Estimates, from a fitted model

Columns: ML-estimated hardness [GPa]; ML-estimated enthalpy of formation [eV/atom]; ML-estimated atomic volume [Å³ per atom]; ML-estimated Debye characteristic temperature [K]; ML-estimated modulus of elasticity [GPa]
Hf0.65Ti0.35C | 27.7 -1.0 12.02 620 443
TiMnO | 9.4 -1.9 11.54 510 207
PtSb0.57Bi1.05P0.3 | 5.7 -0.41 22.8 220 126
Ta4.58Cu8.42 | 5.1 0.00 13.80 320 200
Tl2Ge(KS3)2 | 1.04 -0.70 27.4 170 25.3
Pt0.99Pd0.08Se1.95S0.05 | 1.51 -0.35 20.2 200 72
Ti1.02S1.96O0.04 | 1.66 -1.5 19.11 330 68
Cu3Si4NiO12 (space group Im-3) | 9.3 -2.3 11.41 500 118
Te3P4O17 | 5.9 -1.9 12.95 410 95
ZrSb | 4.42 -0.9 23.9 300 140
TiGaAu | 4.87 -0.48 16.81 320 158
La2Fe5C3 | 9.1 -0.27 13.61 390 173
LuHfScTiV | 2.94 -0.06 21.3 230 92
Cu5O3 | 2.27 -0.63 12.59 210 32.3
Dy0.9Ce0.1 | 0.62 -0.05 31.6 160 55
Sr(BrO3)2 (space group Pa-3) | 1.91 -0.8 16.24 260 41.2
Pd3Ge | 3.34 -0.49 14.40 300 157
TlErCuS3 | 1.98 -1.2 21.9 220 66
SeF4 | 1.07 -1.7 15.68 180 17.9
AlSiW (space group Cmcm) | 10.2 -0.30 14.22 480 301
Ta0.874Nb0.046As | 6.2 -0.60 17.35 380 249
CMnFeCoNi | 5.3 -0.07 10.60 380 190
Cs1.1Pt0.83Ni0.14Bi0.291Sb0.679S2.96 | 1.27 -0.73 28.0 160 29.5
Ca0.95Dy0.05B6 | 25.7 -0.43 10.23 810 208
Mo3AlN (space group Pm-3m) | 8.7 -0.35 13.17 460 311
RbNbN2 (space group Fd-3m) | 5.8 -0.9 19.78 300 88
W0.2Mo1.8C | 13.1 -0.13 12.23 530 376
NdMn1.5Co0.5Si2 | 6.5 -0.64 16.43 420 182
Ag5Al3F14 | 2.44 -2.6 12.73 290 57
La2Co (space group Fd-3m) | 1.84 -0.10 28.0 150 30.8
HfTiNbCoNi | 8.4 -0.35 15.42 310 179
VWO2 | 12.0 -1.8 11.09 400 231